# A fitted model's guesses for possibly hypothetical materials (not first-principles results)

We ran ML-r2SCAN meta-GGA on C13H11Cl2N2Bi [P21/m, no. 11] and found that its band gap E_g neglecting spin-orbit coupling (r2SCAN) is 2.8 eV.

When Al1 B1 O4 Sr1 [Pccn, no. 56] is calculated with ML-r2SCAN meta-GGA, the band gap E_g neglecting spin-orbit coupling (r2SCAN) is 5.1 eV.

When F8 Na2 Np1 [I4/mmm, no. 139] is calculated with ML-r2SCAN meta-GGA, the band gap E_g neglecting spin-orbit coupling (r2SCAN) is 1.4 eV.

We ran ML-r2SCAN meta-GGA on Rb2Na6YNb2F19 [I4/m] and found that its band gap E_g neglecting spin-orbit coupling (r2SCAN) is 1.3 eV.

We ran ML-r2SCAN meta-GGA on Cs2 Hf2 O5 [C2/m, no. 12] and found that its band gap E_g neglecting spin-orbit coupling (r2SCAN) is 4.5 eV.

We ran ML-r2SCAN meta-GGA on Br4 Cl3 Cr3 S1 [P3m1, no. 156] and found that its band gap E_g neglecting spin-orbit coupling (r2SCAN) is 1.8 eV.

When Tl3La2SbS6 [C2/m] is calculated with ML-r2SCAN meta-GGA, the band gap E_g neglecting spin-orbit coupling (r2SCAN) is 1.3 eV.

When Ba1 Br4 H2 [Fddd, no. 70] is calculated with ML-r2SCAN meta-GGA, the band gap E_g neglecting spin-orbit coupling (r2SCAN) is 5.1 eV.

When AgSbSeS [P2] is calculated with ML-r2SCAN meta-GGA, the band gap E_g neglecting spin-orbit coupling (r2SCAN) is 1.1 eV.

We ran ML-r2SCAN meta-GGA on In2 S4 Sr1 [Cccm, no. 66] and found that its band gap E_g neglecting spin-orbit coupling (r2SCAN) is 2.8 eV.

We ran ML-r2SCAN meta-GGA on B3 Ba3 F1 O9 Pb2 [C2221, no. 20] and found that its band gap E_g neglecting spin-orbit coupling (r2SCAN) is 3.9 eV.

When O9 Sr2 Te1 V2 [P-1, no. 2] is calculated with ML-r2SCAN meta-GGA, the band gap E_g neglecting spin-orbit coupling (r2SCAN) is 3.1 eV.

When B1 H2 N1 [C2221, no. 20] is calculated with ML-r2SCAN meta-GGA, the band gap E_g neglecting spin-orbit coupling (r2SCAN) is 4.6 eV.

We ran ML-r2SCAN meta-GGA on F1 Mo1 Na3 O4 [Pnma, no. 62] and found that its band gap E_g neglecting spin-orbit coupling (r2SCAN) is 5.1 eV.

When In1 Te6 Y3 [C2/m, no. 12] is calculated with ML-r2SCAN meta-GGA, the band gap E_g neglecting spin-orbit coupling (r2SCAN) is 0.5 eV.

We ran ML-r2SCAN meta-GGA on Ga1 Rb3 Se3 [P21/c, no. 14] and found that its band gap E_g neglecting spin-orbit coupling (r2SCAN) is 2.7 eV.

We ran ML-r2SCAN meta-GGA on Na3 O6 Sb1 Zn2 [C2/m, no. 12] and found that its band gap E_g neglecting spin-orbit coupling (r2SCAN) is 2.8 eV.

When Ag2 Cl13 Nb3 Sc1 Tl1 [P-1, no. 2] is calculated with ML-r2SCAN meta-GGA, the band gap E_g neglecting spin-orbit coupling (r2SCAN) is 1.1 eV.

We ran ML-r2SCAN meta-GGA on Ca1 O3 Sr2 [Immm, no. 71] and found that its band gap E_g neglecting spin-orbit coupling (r2SCAN) is 3.8 eV.

We ran ML-r2SCAN meta-GGA on Br2 Ca2 O2 [C2/m, no. 12] and found that its band gap E_g neglecting spin-orbit coupling (r2SCAN) is 3.5 eV.

We ran ML-r2SCAN meta-GGA on Ag4 Ge1 Rh4 S12 Si1 [C2/m, no. 12] and found that its band gap E_g neglecting spin-orbit coupling (r2SCAN) is 0.9 eV.

When Hf1 Se5 Sr2 Zn1 [Cmc21, no. 36] is calculated with ML-r2SCAN meta-GGA, the band gap E_g neglecting spin-orbit coupling (r2SCAN) is 1.0 eV.

We ran ML-r2SCAN meta-GGA on Ba5 O10 Ta2 [Cmc21, no. 36] and found that its band gap E_g neglecting spin-orbit coupling (r2SCAN) is 3.5 eV.

We ran ML-r2SCAN meta-GGA on C5H3BrOS [P21/c, no. 14] and found that its band gap E_g neglecting spin-orbit coupling (r2SCAN) is 2.6 eV.

When Ag2 Al1 In1 O4 [Cm, no. 8] is calculated with ML-r2SCAN meta-GGA, the band gap E_g neglecting spin-orbit coupling (r2SCAN) is 0.8 eV.

When RbCO2F [P21/m] is calculated with ML-r2SCAN meta-GGA, the band gap E_g neglecting spin-orbit coupling (r2SCAN) is 5.7 eV.

We ran ML-r2SCAN meta-GGA on Mg2 O8 Ti3 [C2/m, no. 12] and found that its band gap E_g neglecting spin-orbit coupling (r2SCAN) is 3.0 eV.

When F9 Mo1 O1 Sb1 [P21/c, no. 14] is calculated with ML-r2SCAN meta-GGA, the band gap E_g neglecting spin-orbit coupling (r2SCAN) is 4.2 eV.

We ran ML-r2SCAN meta-GGA on C13H21TeO4 [P21] and found that its band gap E_g neglecting spin-orbit coupling (r2SCAN) is 2.9 eV.

When As9O21(SbO4) [I-4] is calculated with ML-r2SCAN meta-GGA, the band gap E_g neglecting spin-orbit coupling (r2SCAN) is 2.2 eV.

When Br6 Cs1 Na1 Zr1 [P-31c, no. 163] is calculated with ML-r2SCAN meta-GGA, the band gap E_g neglecting spin-orbit coupling (r2SCAN) is 3.4 eV.

When Nb2VCdP2S14 [C2/c] is calculated with ML-r2SCAN meta-GGA, the band gap E_g neglecting spin-orbit coupling (r2SCAN) is 1.0 eV.